Rough figures, taken from calculations and perturbed at random

With approximate HSE, we obtain for Y on Hf's site next to Zr on Hf's site in monoclinic HfO2 [P21/c] a complex binding energy for Y_Hf′ + Zr_Hf^{×} -> (Y_Hf-Zr_Hf)′ (positive means attraction) of 0.5 eV.